Compound  Space group  System  Method  Remark  Result
Hg$_{0.1875}$Cd$_{0.25}$Mg$_{0.5625}$Te/Hg$_{0.375}$Cd$_{0.625}$S$_{0.3125}$Te$_{0.6875}$ interface grown on CdTe(001)  -  -  ML-HSE06 with spin–orbit coupling  this method failed a lab check  CBO (second layer − the first layer) -0.94 eV
non-crystalline Si-Al-La-O-N (cation ratio Si:Al:La = 45:46:9, N/(N+O) = 0.37)  -  -  ML-DFT (r2SCAN)  a learned potential made the glass  energy of formation -2.35 eV atom⁻¹
non-crystalline Ge–As–Te (13 at.% Ge, 53 at.% As and 34 at.% Te)  -  -  ML-r2SCAN with HSE06's shift  a learned potential made the glass; this method failed a lab check  predicted Tauc gap 0.69 eV
sodium selenide  Pnma, no. 62  (110) surface plane  ML-r2SCAN+rVV10  -  ionization potential 3.94 eV
GaSb/In$_{0.375}$Al$_{0.625}$As$_{0.8125}$Sb$_{0.1875}$ interface grown on GaSb(110)  -  -  ML-HSE06 with spin–orbit coupling  this method failed a lab check  CBO (second layer − the first layer) -0.35 eV
monolayer SnSe2 on TaC(100)  -  -  ML-r2SCAN+rVV10 with HSE06 band edges  this method failed a lab check  electron Schottky barrier 0.02 eV
BiCsO$_{2}$  I$\bar{4}$2d, no. 122  -  ML-r2SCAN+rVV10  -  predicted band gap E$_{g}$ 2.77 eV
non-crystalline Si-Ta-O-N (cation ratio Si:Ta = 57:43, N/(N+O) = 0.37)  -  -  ML-hybrid DFT (HSE06)  a learned potential made the glass  predicted E$_{g}$ including tail states 3.24 eV
1L Bi$_{2}$Se$_{3}$ contacted by Pb (111)  -  -  ML-r2SCAN+rVV10  -  W$_{ad}$ (unrelaxed) 0.45 J/m^2
1L SnS contacted by Al (111)  -  -  ML-r2SCAN+rVV10  -  W$_{ad}$ (unrelaxed) 0.54 J/m^2
non-crystalline TiSiTaO$_{x}$ (Ti:Si:Ta = 49:34:17)  -  -  ML-DFT (r2SCAN)  a learned potential made the glass  DC dielectric constant 13.0
In$_{x}$Al$_{1-x}$Sb (x = 0.1875)/Al$_{x}$Ga$_{1-x}$As (x = 0.1875) interface grown on In$_{0.5625}$Al$_{0.4375}$As(110)  -  -  ML-HSE06 with spin–orbit coupling  this method failed a lab check  VBO (first layer − the second layer) 0.59 eV
amorphous In55Ga24Sn15Al6 oxide  -  -  ML-r2SCAN+rVV10  a learned potential made the glass  Young's modulus E 115 GPa
lanthanum fluoride selenide  P4/nmm, no. 129  -  ML-HSE06+D3  -  heat of formation -3.31 eV atom⁻¹
AlSb/InAs$_{1-x}$P$_{x}$ (x = 0.1875) interface grown on In$_{0.375}$Al$_{0.625}$Sb(001)  -  -  ML-HSE06 with spin–orbit coupling  this method failed a lab check  VBO (first layer − the second layer) 0.07 eV
Ag$_{3}$K$_{2}$FrSb$_{2}$  R$\bar{3}$m, no. 166  -  ML-r2SCAN+rVV10  -  electron band mass 0.28 mₑ
Ni2In5  C2/m  (11-3) surface  ML-r2SCAN+rVV10  -  WF 4.26 eV
ZnCdTe$_{2}$  P3m1, no. 156  substitutional Si on the Cd site  ML-hybrid DFT (HSE06)  further charges may be stable  (+/0) donor level above the valence band 1.02 eV
hexagonal Co (0001)/trigonal SrGeTeO$_{6}$ (11$\bar{2}$2) interface  -  -  ML-r2SCAN+rVV10 with HSE06 band edges  this method failed a lab check  electron Schottky barrier 1.23 eV
two-layer RhNiTe$_{4}$  -  -  ML-r2SCAN+rVV10  this method failed a lab check  work of separation W$_{sep}$ 0.743 J/m^2
Ga$_{2}$AsSb (001) with a Pb overlayer  -  -  ML-DFT (r2SCAN)  -  interface energy per unit area 0.48 J/m^2
Hf$_{2}$Ge$_{3}$Si  Pmma, no. 51  -  ML-DFT (r2SCAN)  -  average linear thermal expansion coefficient at 300 K 10.1 ppm/°C
1L GaS contacted by TiSe$_{2}$  -  -  ML-r2SCAN+rVV10 with HSE06 band edges  this method failed a lab check  electron Schottky barrier 1.86 eV
hexagonal Co (10$\bar{1}$1)/cubic LiF (100) interface  -  -  ML-r2SCAN+rVV10 with HSE06 band edges  this method failed a lab check  electron Schottky barrier 5.58 eV